Q: What does ML-r2SCAN with hybrid band edges give for the amorphous N<sub>0.6</sub>Dy<sub>0.4</sub>O<sub>2.1</sub>/GaN interface (remark: a learned potential made the glass; this method failed a lab check; 4f levels left out)?
A: The conduction-band offset ΔE<sub>c</sub> (barrier for electrons) is 2.02 eV.

Q: What does ML-r2SCAN with hybrid band edges give for the amorphous Ti<sub>0.8</sub>Al<sub>0.2</sub>O<sub>1.9</sub>/GaN interface (remark: a learned potential made the glass; this method failed a lab check)?
A: The conduction-band offset ΔE<sub>c</sub> (barrier for electrons) is 0.81 eV.

Q: What does ML-r2SCAN with hybrid band edges give for the amorphous Ta<sub>0.6</sub>Sc<sub>0.4</sub>O<sub>2.1</sub>/Si interface (remark: a learned potential made the glass; this method failed a lab check)?
A: The conduction-band offset ΔE<sub>c</sub> (barrier for electrons) is 0.91 eV.

Q: What does ML-r2SCAN with hybrid band edges give for the amorphous Y<sub>0.7</sub>Zr<sub>0.3</sub>O<sub>1.65</sub>/ML WS<sub>2</sub> interface (remark: a learned potential made the glass; this method failed a lab check)?
A: The conduction-band offset ΔE<sub>c</sub> (barrier for electrons) is 2.89 eV.

Task: estimate the ML-r2SCAN with hybrid band edges result for the amorphous PTaO<sub>5</sub>/GaN interface (remark: a learned potential made the glass; this method failed a lab check).
Answer: conduction-band offset ΔE<sub>c</sub> (barrier for electrons) 2.06 eV

Q: What does ML-r2SCAN with hybrid band edges give for the amorphous B<sub>0.8</sub>Ti<sub>0.2</sub>O<sub>1.37</sub>N<sub>0.15</sub>/AlGaAs<sub>2</sub> interface (remark: a learned potential made the glass; this method failed a lab check)?
A: The conduction-band offset ΔE<sub>c</sub> (barrier for electrons) is 1.13 eV.

Q: What does ML-r2SCAN with hybrid band edges give for the amorphous Ta<sub>0.7</sub>Y<sub>0.3</sub>O<sub>2.2</sub>/ML MoTe<sub>2</sub> interface (remark: a learned potential made the glass; this method failed a lab check)?
A: The conduction-band offset ΔE<sub>c</sub> (barrier for electrons) is 1.05 eV.

Task: estimate the ML-r2SCAN with hybrid band edges result for amorphous Zr0.8Al0.2O1.9 on GaSb (remark: a learned potential made the glass; this method failed a lab check).
Answer: conduction-band offset ΔE<sub>c</sub> (barrier for electrons) 1.90 eV

Task: estimate the ML-r2SCAN with hybrid band edges result for the amorphous Al<sub>0.8</sub>Nd<sub>0.2</sub>O<sub>0.91</sub>N<sub>0.39</sub>/GaN interface (remark: a learned potential made the glass; this method failed a lab check; 4f levels left out).
Answer: conduction-band offset ΔE<sub>c</sub> (barrier for electrons) 1.75 eV

Task: estimate the ML-r2SCAN with hybrid band edges result for the amorphous Nd<sub>0.8</sub>Sn<sub>0.2</sub>O<sub>1.6</sub>/4H-SiC interface (remark: a learned potential made the glass; this method failed a lab check; 4f levels left out).
Answer: conduction-band offset ΔE<sub>c</sub> (barrier for electrons) -0.44 eV

Q: What does ML-r2SCAN with hybrid band edges give for the amorphous Al<sub>0.6</sub>Si<sub>0.4</sub>O<sub>1.7</sub>/InAs interface (remark: a learned potential made the glass; this method failed a lab check)?
A: The conduction-band offset ΔE<sub>c</sub> (barrier for electrons) is 4.41 eV.

Task: estimate the ML-r2SCAN with hybrid band edges result for amorphous Ge1O1.45N0.36 on Ga2AsP (remark: a learned potential made the glass; this method failed a lab check).
Answer: conduction-band offset ΔE<sub>c</sub> (barrier for electrons) 0.28 eV

Q: What does ML-r2SCAN with hybrid band edges give for the amorphous Y<sub>0.7</sub>Pr<sub>0.3</sub>O<sub>1.5</sub>/InGaP<sub>2</sub> interface (remark: a learned potential made the glass; this method failed a lab check; 4f levels left out)?
A: The conduction-band offset ΔE<sub>c</sub> (barrier for electrons) is 1.65 eV.

Task: estimate the ML-r2SCAN with hybrid band edges result for the amorphous Hf<sub>0.8</sub>Tm<sub>0.2</sub>O<sub>1.9</sub>/ML WS<sub>2</sub> interface (remark: a learned potential made the glass; this method failed a lab check; 4f levels left out).
Answer: conduction-band offset ΔE<sub>c</sub> (barrier for electrons) 2.14 eV

Task: estimate the ML-r2SCAN with hybrid band edges result for the amorphous Sc<sub>0.5</sub>Ga<sub>0.5</sub>O<sub>0.91</sub>N<sub>0.39</sub>/GaN interface (remark: a learned potential made the glass; this method failed a lab check).
Answer: conduction-band offset ΔE<sub>c</sub> (barrier for electrons) 0.87 eV

Task: estimate the ML-r2SCAN with hybrid band edges result for the amorphous Ho<sub>0.6</sub>Si<sub>0.4</sub>N<sub>1.13</sub>/ML WSe<sub>2</sub> interface (remark: a learned potential made the glass; this method failed a lab check; 4f levels left out).
Answer: conduction-band offset ΔE<sub>c</sub> (barrier for electrons) 1.43 eV

Q: What does ML-r2SCAN with hybrid band edges give for the amorphous Hf<sub>2</sub>Al<sub>2</sub>O<sub>7</sub>/4H-SiC interface (remark: a learned potential made the glass; this method failed a lab check)?
A: The conduction-band offset ΔE<sub>c</sub> (barrier for electrons) is 1.10 eV.

Task: estimate the ML-r2SCAN with hybrid band edges result for amorphous Hf2Pa2O9 on 4H-SiC (remark: a learned potential made the glass; this method failed a lab check).
Answer: conduction-band offset ΔE<sub>c</sub> (barrier for electrons) 0.31 eV

Task: estimate the ML-r2SCAN with hybrid band edges, after melting in r2SCAN result for the amorphous Hf<sub>0.9</sub>Sc<sub>0.1</sub>O<sub>1.95</sub>/Si interface (remark: this method failed a lab check).
Answer: conduction-band offset ΔE<sub>c</sub> (barrier for electrons) 1.53 eV

Q: What does ML-r2SCAN with hybrid band edges give for amorphous La2Ti2O7 on GaN (remark: a learned potential made the glass; this method failed a lab check)?
A: The conduction-band offset ΔE<sub>c</sub> (barrier for electrons) is 1.40 eV.

Q: What does ML-r2SCAN with hybrid band edges give for the amorphous Al<sub>0.8</sub>Tm<sub>0.2</sub>O<sub>1.5</sub>/InGaAs<sub>2</sub> interface (remark: a learned potential made the glass; this method failed a lab check; 4f levels left out)?
A: The conduction-band offset ΔE<sub>c</sub> (barrier for electrons) is 3.03 eV.

Q: What does ML-r2SCAN with hybrid band edges give for the amorphous Zn<sub>0.8</sub>Si<sub>0.2</sub>O<sub>1.2</sub>/GaN interface (remark: a learned potential made the glass; this method failed a lab check)?
A: The conduction-band offset ΔE<sub>c</sub> (barrier for electrons) is 0.43 eV.

Task: estimate the ML-r2SCAN with hybrid band edges result for the amorphous B<sub>0.8</sub>Zn<sub>0.2</sub>O<sub>1.4</sub>/SiGe interface (remark: a learned potential made the glass; this method failed a lab check).
Answer: conduction-band offset ΔE<sub>c</sub> (barrier for electrons) 2.88 eV

Q: What does ML-r2SCAN with hybrid band edges give for the amorphous Hf<sub>0.7</sub>Sm<sub>0.3</sub>O<sub>1.85</sub>/GaN interface (remark: a learned potential made the glass; this method failed a lab check; 4f levels left out)?
A: The conduction-band offset ΔE<sub>c</sub> (barrier for electrons) is 1.76 eV.

Task: estimate the ML-r2SCAN with hybrid band edges result for the amorphous Si<sub>0.6</sub>Pr<sub>0.4</sub>O<sub>1.8</sub>/ML MoTe<sub>2</sub> interface (remark: a learned potential made the glass; this method failed a lab check; 4f levels left out).
Answer: conduction-band offset ΔE<sub>c</sub> (barrier for electrons) 2.39 eV

Task: estimate the ML-r2SCAN with hybrid band edges result for amorphous Y2Zn2O5 on Ge (remark: a learned potential made the glass; this method failed a lab check).
Answer: conduction-band offset ΔE<sub>c</sub> (barrier for electrons) 1.43 eV

Q: What does ML-r2SCAN with hybrid band edges give for amorphous Mg0.7Y0.3O1.15 on monolayer WS2 (remark: a learned potential made the glass; this method failed a lab check)?
A: The conduction-band offset ΔE<sub>c</sub> (barrier for electrons) is 2.87 eV.

Q: What does ML-r2SCAN with hybrid band edges give for the amorphous Lu<sub>0.9</sub>Dy<sub>0.1</sub>O<sub>1.5</sub>/SiGe<sub>3</sub> interface (remark: a learned potential made the glass; this method failed a lab check; 4f levels left out)?
A: The conduction-band offset ΔE<sub>c</sub> (barrier for electrons) is 2.35 eV.

Task: estimate the ML-r2SCAN with hybrid band edges result for the amorphous Hf<sub>0.6</sub>La<sub>0.4</sub>O<sub>1.8</sub>/InAs interface (remark: a learned potential made the glass; this method failed a lab check).
Answer: conduction-band offset ΔE<sub>c</sub> (barrier for electrons) 3.43 eV

Q: What does ML-r2SCAN with hybrid band edges give for the amorphous Al<sub>0.8</sub>Y<sub>0.2</sub>O<sub>1.5</sub>/ML WSe<sub>2</sub> interface (remark: a learned potential made the glass; this method failed a lab check)?
A: The conduction-band offset ΔE<sub>c</sub> (barrier for electrons) is 1.67 eV.

Q: What does ML-r2SCAN with hybrid band edges give for the amorphous Si<sub>0.8</sub>Mg<sub>0.2</sub>O<sub>1.8</sub>/4H-SiC interface (remark: a learned potential made the glass; this method failed a lab check)?
A: The conduction-band offset ΔE<sub>c</sub> (barrier for electrons) is 2.63 eV.

Task: estimate the ML-r2SCAN with hybrid band edges result for the amorphous Ta<sub>2</sub>Ti<sub>2</sub>O<sub>9</sub>/ML WS<sub>2</sub> interface (remark: a learned potential made the glass; this method failed a lab check).
Answer: conduction-band offset ΔE<sub>c</sub> (barrier for electrons) 0.33 eV